Machine-learning estimates, not calculations

{"compound": "monoclinic HfO₂", "space_group": "P2₁/c", "system": "C interstitial adjacent to Be on the Hf site", "method": "estimated DFT-HSE06", "remark": "shallow levels aren't counted", "(2-/4-) CTL above the VBM [eV]": 4.54}